1. MgAl2Te4 (space group I-4): ML-r2SCAN+rVV10 and r2SCAN elastic constant (C12) 23 GPa
2. Cs6Na3GaSb4 (space group P6_3/mmc): ML-r2SCAN+rVV10 elastic constant (C12) 9 GPa
3. Bi2MnIrO8 (space group Cmmm): ML-r2SCAN+U elastic constant (C12) 18 GPa
4. C12H11NO2S2 (space group P-1): ML-r2SCAN+rVV10 elastic constant (C12) 8 GPa